Machine-learning estimates, not calculations

## film of ZrTe2 (0001) on SrMg2As2 (0001)
surrogate r²SCAN+rVV10 results
remark: this method failed a lab check: work of separation
work of separation: 0.46 J/m²

## film of BaNb4O6 (001) on Sr3P4 (100)
surrogate r²SCAN+rVV10 results
remark: this method failed a lab check: work of separation
work of separation: 0.73 J/m²

## P63/mmc Hf2S(0001) on I4/mcm Co2B(101)
surrogate r²SCAN+rVV10 results
work of separation: 4.95 J/m²

## film of Nb3Ge (110) on HfMo2 (110)
surrogate r²SCAN+rVV10 results
work of separation: 6.1 J/m²

## film of Lu (0001) on PtIn2 (111)
surrogate r²SCAN+rVV10 results
work of separation: 2.55 J/m²

## film of V (100) on PtCoO2 (11-20)
surrogate r²SCAN+rVV10 results
work of separation: 4.6 J/m²

## film of NbIr (101) on HfB2 (0001)
surrogate r²SCAN+rVV10 results
work of separation: 5.42 J/m²

## film of SiTe2 (0001) on InSb (100)
surrogate r²SCAN+rVV10 results
remark: this method failed a lab check: work of separation
work of separation: 0.39 J/m²

## film of Re (0001) on Hf (10-11)
surrogate r²SCAN+rVV10 results
work of separation: 4.99 J/m²

## film of Zr5Ge3 (10-10) on PtSe2 (0001)
surrogate r²SCAN+rVV10 results
work of separation: 2.28 J/m²

## Pt(111) on YF3(001) (β-YF3 structure)
surrogate r²SCAN+rVV10 results
remark: this method failed a lab check: a work of adhesion's change between two substrates
work of separation: 0.64 J/m²

## film of BaNb4O6 (001) on NbTe4 (100)
surrogate r²SCAN+rVV10 results
work of separation: 0.85 J/m²

## film of Pt2Si3 (0001) on Hf2Te (100)
surrogate r²SCAN+rVV10 results
work of separation: 2.45 J/m²

## film of Tl (10-11) on AuSn4 (010)
surrogate r²SCAN+rVV10 results
work of separation: 0.77 J/m²

## film of Bi (01-12) on Ta5Si3 (211)
surrogate r²SCAN+rVV10 results
work of separation: 2 J/m²

## film of Pt6Si5 (001) on Pd2B (010)
surrogate r²SCAN+rVV10 results
work of separation: 2.83 J/m²

## film of Ta (111) on AlB2-type YSi2 (10-10)
surrogate r²SCAN+rVV10 results
work of separation: 4.06 J/m²

## P63/mmc Sc2O2S(0001) on Pm-3m Mg3NF3(100)
surrogate r²SCAN+rVV10 results
work of separation: 0.91 J/m²

## film of AlF3 (01-12) on Sr2Si (100)
surrogate r²SCAN+rVV10 results
work of separation: 0.67 J/m²

## P63/mmc Hf(0001) on Pbam Y4C5(100)
surrogate r²SCAN+rVV10 results
work of separation: 2.35 J/m²

## Pm-3m TlBr(110) on Pnma MoO3(100)
surrogate r²SCAN+rVV10 results
work of separation: 0.23 J/m²

## film of LuPd (111) on YSi (010)
surrogate r²SCAN+rVV10 results
work of separation: 2.31 J/m²

## film of Ag (100) on Yb (111)
surrogate r²SCAN+rVV10 results
work of separation: 2.1 J/m²

## Mg (0001)/AlPO4 (10−12)
surrogate r²SCAN+rVV10 results
remark: this method failed a lab check: a work of adhesion's change between two substrates
work of separation: 0.69 J/m²